These calculated values have been blurred a little, so none is exact.

Estimated segregation energy (from the interior of Ge) for Na in an interfacial interstitial site of the Ge-on-Si(110) heterostructure (sheet concentration of 1.59×10¹⁴ atoms/cm²) (approximate DFT-HSE06): about 0.02 eV.
With the approximate DFT-r2SCAN functional, the transition level above valence band (-1/-2) for the Ge–Cl complex (GeAl–ClO) in α-alumina works out to 6.73 eV.
Going by approximate DFT-HSE06, the transition level below conduction band (0/-1) for B on Al's site next to Ca on Al's site in wurtzite AlN (P63mc) should be 3.9 eV.
The approximate DFT-HSE06 data give the binding energy (positive if they attract) (Fermi level at the valence band's top) for the O–Al complex (ON–AlSi) in β-silicon nitride as about 0.48 eV.
System: Be on C's site next to Ge on C's site in C (Fd-3m); functional: approximate DFT-r2SCAN; lowest energy found relative to the nearest pair (charge -2, 2.52 Å apart): about -1.7 eV.
Q: What is the approximate r²SCAN+rVV10 work of separation for the CoGa(110)/AlGaN2(100) [wurtzite (11-20)] interface (remark: this method failed a lab check: work of separation)? A: 1.29 J/m².
For the electron barrier from the first layer into the second of the junction between InP and In0.6875Al0.3125P, pseudomorphic on InP(001), approximate HSE06 + spin-orbit coupling yields 0.42 eV.
Next is the O–Cl complex (O_i–Cl_O) in alpha-alumina (remark: at or just beyond a band edge in HSE06), where approximate DFT-r2SCAN puts the transition level above valence band (-1/-3) at about 7.8 eV.
When interfacial Cl_i in Si0.5Ge0.5/Si(111) (sheet concentration of 0.65×10¹⁴ atoms/cm²) (remark: the alloy is an ordered stand-in) is treated with approximate DFT-r2SCAN, the segregation energy (from the interior of Si0.5Ge0.5) is about 0.0 eV.
Applied to C migration by the vacancy mechanism in HfO2 (Pca21, polar orthorhombic, on O's site, paired with a vacancy of O, charge 0), approximate DFT-HSE06 gives the migration barrier (along [0 0 1]) as 1.6 eV.
For the segregation energy at the deepest site of Tl in Rh at 500 K, approximate DFT-r2SCAN yields -1.2 eV.
For the C–C complex (CO–CO) in o-hafnium oxide (Pca2_1, orthorhombic) (remark: the host may rearrange around C_O–C_O(+6); C_O–C_O(+6) may not be converged; C_O–C_O(+4) may not be converged; a level of C_O–C_O may be missing), the transition level above valence band (+6/+4) expected from approximate PBE0 is about 2.40 eV.
Note on He interstitial migration in zirconia (P2_1/c, monoclinic, monoclinic, q=0): migration barrier (within the (1 0 0) plane) with approximate DFT-HSE06 is about 2.12 eV.
Approximate DFT-r2SCAN | Si migration by the interstitial mechanism in WSe2 (P63/mmc, bulk 2H, charge 0) | migration barrier (within the (0 0 1) plane) | 1.4 eV
Going by approximate r²SCAN+rVV10, the work of separation for the Mo(110)/SrSn(010) interface should be 1.68 J/m².
